Estimates, from a fitted model

Columns: ML-estimated electrical resistivity ρ [μΩ cm]; ML-estimated highest phonon frequency [cm⁻¹]; ML-estimated Debye temperature [K]; ML-estimated volume modulus [gigapascals]
SiPt3 is 88 360 253 242
Lu0.94Tb0.06 is 76 144 180 48.0
AgBe5Mn is 41.4 673 604 128
La5Ge2Sb2 [Cmce] is 283 188 216 58
Rb24Si136 is 94 496 446 81
Ta4.293Mo0.477Te4 is 299 236 183 53
Pd3Ir2 is 10.0 222 348 247
Co9ScSi4 is 122 431 496 194